# Values estimated by a neural network for materials that may not exist (not calculations)

formula	space group	functional	result
SrCdAsF	P4322	ML-r2SCAN shifted to the HSE06 gap	estimated onset–gap separation (E_onset − E_gap) 0.130 eV
Zn4Cd2Ag3Bi3Se12	Pc	ML-r2SCAN+rVV10	elastic modulus 42.1 GPa